In place of calculations or measurements, all entries below give a machine-learned model's estimate of what the named method would yield. Some random noise has been added.

For Ag on Al's site next to interstitial Ag in theta-Al2O3 (C2/m), we find the estimated HSE06 binding energy (neutral pair from neutral constituents, energy cost of separating the pair) to be 5.0 eV.
Within estimated HSE06, the binding energy (energy cost of separating the pair) for neutral defects for a vacant oxygen site complexed with substitutional molybdenum on the scandium site (Va_{O}–Mo_{Sc}) in cubic scandia comes to 0.0 eV.
In estimated HSE06, the E<sub>b</sub> (positive means attraction) for neutral pair from neutral constituents associated with the silicon–silicon complex (Si<sub>N</sub>–Si<sub>N</sub>) in c-boron nitride is about 1.98 eV.
Based on estimated HSE06, the binding energy (positive if they attract) (between neutral defects) for a S–Cu defect pair (S_O–Cu_i) in cassiterite (tin dioxide) is estimated at 0.4 eV.
Result for a complex of a substitutional bromine dopant and sodium at an interstitial site in C (Fd-3m), estimated HSE06 level, binding energy (positive means attraction) for neutral defects: 0.9 eV.
Estimated HSE06 puts the binding energy (positive if they attract) (between neutral defects) for Pt on Ca's site next to interstitial Cr in CaF2 (Fm-3m) at about 3.32 eV.
Density functional theory with estimated HSE06 puts the binding energy E_b (isolated defects minus complex) for neutral defects for a defect pair of Bi incorporated on the O sublattice and interstitial B (Bi(O)–B(i)) in rutile (titanium dioxide) at 0.3 eV.
The estimated HSE06 value of the binding energy (positive if they attract) (between neutral defects) for Cr on B's site next to Zr on B's site in h-BN (P63/mmc) is 1.1 eV.
Using estimated HSE06, we find that the E_bind (neutral pair from neutral constituents, isolated defects minus complex) for substitutional Zn on the In site next to an interstitial Ru atom (Zn_In–Ru_i) in cubic indium oxide is about 2.9 eV.
This section concerns Ga on Be's site next to Sc on Be's site in wurtzite BeO (P63mc), whose binding energy (positive if they attract) (between neutral defects) in estimated HSE06 is about 0.88 eV.
Going by estimated HSE06, the binding energy (positive if they attract) (between neutral defects) for Cu on Zr's site next to Se on O's site in ZrSiO4 (I41/amd) should be 2.63 eV.
We consider the (H_i + Te_P) complex in zinc-blende gallium(III) phosphide (#216), for which the estimated HSE06 binding energy (positive if they attract) (between neutral defects) is about 0.54 eV.
According to estimated HSE06, the binding energy (positive if they attract) (between neutral defects) for a vacancy of O next to Te on O's site in theta-Al2O3 (C2/m) equals about 0.04 eV.
Evaluating the binding energy (positive if they attract) (between neutral defects) for the complex formed by an Al atom occupying a Ga lattice site and a Se atom occupying an As lattice site in zinc-blende gallium arsenide (F-43m) with estimated HSE06 gives about 0.7 eV.
